Machine-learning estimates, not calculations

Task: estimate the surrogate HSE06 result for one N atom in place of a host O atom with a single Na atom replacing Si as its nearest neighbour in alpha-quartz SiO2 (P3221).
Answer: complex binding energy, N_O(-1) + Na_Si(-3) → N_O–Na_Si(-4) -2.38 eV

Q: What does ML-estimated HSE06 give for an extra, interstitial Cu atom beside an As_Be substitution in wurtzite BeO?
A: The binding energy (positive if they attract) (As_Be(+1) + Cu_i(+1) → As_Be–Cu_i(+2)) is -0.4 eV.

Q: What does ML-predicted HSE06 give for Cl on S's site next to interstitial Cu in zinc-blende ZnS?
A: The reaction energy gain for Cl_S(+1) + Cu_i(-1) → Cl_S–Cu_i(0) is 0.85 eV.

Q: What does estimated HSE06 give for As replacing a Zr atom paired with Na in place of one Hf atom in HfZrO4 (Pc) (an ordered alloy)?
A: The binding energy (attraction positive) for As_Zr(-1) + Na_Hf(-3) → As_Zr–Na_Hf(-4) is 0 eV.